Estimates from a network trained on simulations (not first-principles results).

[ML-r2SCAN+rVV10] Sr2CdSb2 (Pnma), (100) surface: ionization potential = 3.22 eV
[ML-r2SCAN] Ra2Ca3Hf2N6 (radium calcium hafnium nitride) (C2/m), (11-2) face: ionization potential = 2.31 eV
[ML-r2SCAN+rVV10] SnSi2N4 (P-3m1), (0001) face: ionization potential = 6.57 eV
[ML-r2SCAN] Li2SrSiO4 (I-42m), (112) surface: ionization potential = 5.67 eV
[ML-r2SCAN] Mg5PtV12O36 (C2/m), (100) surface: ionization potential = 6.10 eV
[ML-r2SCAN+rVV10] HfSi2N4 (Pnma), (021) face: ionization potential = 5.89 eV
[ML-r2SCAN+U+rVV10] (VO)2(SeO4)2·H2O (P-1), (001) surface: ionization potential = 7.31 eV
[ML-r2SCAN] CaB2C2 (Pnnm), (010) face: ionization potential = 1.74 eV
[ML-r2SCAN] CaMg(CO3)2 (R-3), (10-14) face: ionization potential = 6.63 eV
[ML-r2SCAN+U] NdAlSn2P4O15 (C2), (30-1) face (remark: 4f levels left out): ionization potential = 6.64 eV
[ML-r2SCAN+rVV10] NaMgSi3N5 (P21), (001) face: ionization potential = 4.67 eV
[ML-r2SCAN] MgLaAlO4 (P212121), (011) surface: ionization potential = 5.31 eV